A fitted model's guesses for known or invented materials (not simulated directly).

With ML-HSE06, we obtain for amorphous Si16Sb5S71Te8 (remark: a learned potential made the glass) an estimated E_gap (excl. tail states) of 2.52 eV.
With ML-r2SCAN, we obtain for amorphous Si0.94La0.04Mg0.02O1.171N0.526 (remark: a learned potential made the glass) an estimated gap with tail states of 3.44 eV.
With ML-r2SCAN, we obtain for amorphous 69.3SiO2-30.7Y2O3 (mol%) (remark: a learned potential made the glass) an estimated gap with tail states of 4.65 eV.
Calculations on amorphous As20Te80 with ML-r²SCAN+D3 (remark: a learned potential made the glass) yield an estimated E_gap (excl. tail states) of 0.88 eV.
Calculations on amorphous 56.9La2O3-26.6Al2O3-16.5SiO2 (mol%) with ML-HSE06 (remark: a learned potential made the glass) yield an estimated gap with tail states of 5.15 eV.
With ML-HSE06, we obtain for amorphous Si29As71 (remark: a learned potential made the glass) an estimated E_gap (excl. tail states) of 1.93 eV.
With ML-HSE06, we obtain for amorphous Si24Sn20Sb9S36Se11 (remark: a learned potential made the glass) an estimated E_gap (excl. tail states) of 2.07 eV.
Calculations on amorphous Ge26Te17S46Se11 with ML-r²SCAN+D3 (remark: a learned potential made the glass) yield an estimated E_gap (excl. tail states) of 1.73 eV.
Calculations on amorphous 75.8SiO2-12.4Ta2O5-11.8Al2O3 (mol%) with ML-HSE06 (remark: a learned potential made the glass) yield an estimated gap with tail states of 5.00 eV.
Calculations on amorphous 41Al2O3-56.1SiO2-2.9La2O3 (mol%) with ML-r2SCAN (remark: a learned potential made the glass) yield an estimated gap with tail states of 4.29 eV.
With ML-HSE06, we obtain for amorphous 58SiO2-28.4MgO-13.6La2O3 (mol%) (remark: a learned potential made the glass) an estimated gap with tail states of 5.67 eV.
Calculations on amorphous 49.4MgO-24La2O3-20.8SiO2-5.8Sc2O3 (mol%) with ML-r2SCAN (remark: a learned potential made the glass) yield an estimated gap with tail states of 4.05 eV.
Calculations on glassy Si0.64La0.3Ti0.06O0.92N0.62 with ML-HSE06 (remark: a learned potential made the glass) yield an estimated gap with tail states of 3.63 eV.
Calculations on amorphous 75SiO2-25MgO (mol%) with ML-HSE06 (remark: a learned potential made the glass) yield an estimated gap with tail states of 5.59 eV.
Calculations on amorphous 92.5SiO2-7.5Y2O3 (mol%) with ML-HSE06 (remark: a learned potential made the glass) yield an estimated gap with tail states of 6.06 eV.
Calculations on amorphous As14Sb13Al8Se65 with ML-HSE06 (remark: a learned potential made the glass) yield an estimated E_gap (excl. tail states) of 1.98 eV.
Calculations on amorphous Si31Se57S12 with ML-HSE06 (remark: a learned potential made the glass) yield an estimated E_gap (excl. tail states) of 3.08 eV.
Calculations on amorphous S86La14 oxynitride with 33% N with ML-r2SCAN (remark: a learned potential made the glass) yield an estimated gap with tail states of 2.95 eV.
With ML-HSE06, we obtain for amorphous 75SiO2-23.1La2O3-1.9Y2O3 (mol%) (remark: a learned potential made the glass) an estimated gap with tail states of 5.80 eV.
Calculations on amorphous Sb13Ge7Ga5Se75 with ML-HSE06 (remark: a learned potential made the glass) yield an estimated E_gap (excl. tail states) of 1.82 eV.
Calculations on amorphous Ga80Ge20 with ML-r²SCAN+D3 (remark: a learned potential made the glass) yield an estimated E_gap (excl. tail states) of 1.67 eV.
With ML-HSE06, we obtain for Si-Y-Al-O-N glass (cation ratio Si:Y:Al = 85:12:3, N/(N+O) = 0.23) (remark: a learned potential made the glass) an estimated gap with tail states of 4.75 eV.
Calculations on amorphous As37Ga10Se39Te14 with ML-r²SCAN+D3 (remark: a learned potential made the glass) yield an estimated E_gap (excl. tail states) of 1.39 eV.
With ML-HSE06, we obtain for amorphous Ge24Si14S62 (remark: a learned potential made the glass) an estimated E_gap (excl. tail states) of 2.99 eV.
With ML-r2SCAN, we obtain for amorphous 58.2SiO2-24.8Al2O3-15.6Sc2O3-1.4La2O3 (mol%) (remark: a learned potential made the glass) an estimated gap with tail states of 4.27 eV.
With ML-HSE06, we obtain for amorphous Si78Sr22 oxide (remark: a learned potential made the glass) an estimated gap with tail states of 5.42 eV.
With ML-r2SCAN, we obtain for amorphous 80.2GeO2-16.2Ta2O5-3.6Sc2O3 (mol%) (remark: a learned potential made the glass) an estimated gap with tail states of 3.83 eV.
With ML-r²SCAN+D3, we obtain for amorphous Ga15As9Se76 (remark: a learned potential made the glass) an estimated E_gap (excl. tail states) of 1.36 eV.
Calculations on amorphous 56Al2O3-16.4Sc2O3-27.6SiO2 (mol%) with ML-r2SCAN (remark: a learned potential made the glass) yield an estimated gap with tail states of 4.28 eV.
Calculations on amorphous Te25As40S30Se5 with ML-r²SCAN+D3 (remark: a learned potential made the glass) yield an estimated E_gap (excl. tail states) of 1.41 eV.
With ML-r²SCAN+D3, we obtain for amorphous Ge23Sb26Te51 (remark: a learned potential made the glass) an estimated E_gap (excl. tail states) of 0.95 eV.
With ML-r2SCAN, we obtain for amorphous As90La10 oxide (remark: a learned potential made the glass) an estimated gap with tail states of 3.26 eV.